Properties predicted by machine learning for real and hypothetical materials

[ML-r2SCAN] Ag2Pd8Tl [C2/m], (51-1) facet: vacuum work function = 4.9 eV
[ML-HSE06] AgO6Pt2 [P-31m]: predicted VBM–CBM gap = 0.0 eV
[ML-r2SCAN] C2CaClK3O6 [Fd-3]: bulk modulus = 40 GPa
[ML-r2SCAN+rVV10] Al4N3P [Pmm2], neutral Va(N) center, N-rich conditions: energy of formation = 5.1 eV
[ML-r2SCAN+rVV10] P6/mmm LaZn5 (0001)/I-42d CuGaSe2 (110) interface (remark: this method failed a lab check): ideal work of separation = 1.4 J/m^2
[ML-r2SCAN] SiAlYOxNy glass (Si:Al:Y = 78:11:11, O:N = 70:30) (remark: a learned potential made the glass): form. energy = -2.4 eV per atom
[ML-r2SCAN+U] Al3Cu2FeO8 [R-3m], (01-12) facet, from the bulk band edges: E_vac − E_VBM = 5.8 eV
[ML-r2SCAN with HSE06 band edges] Hf2N2O [I4/mmm], Zn(N) center, optimal growth conditions for forming the defect (remark: further charges may be stable): formation energy with the Fermi level at midgap = 3.5 eV